Properties predicted by machine learning for possibly hypothetical materials (not first-principles results)

Compound & Theory & Remark & ΔEc (barrier for electrons) [eV] \\
\hline
amorphous Dy0.9Si0.1O1.55 on GaN & ML-r2SCAN with hybrid band edges & a learned potential made the glass; this method failed a lab check; 4f levels left out & 1.62 \\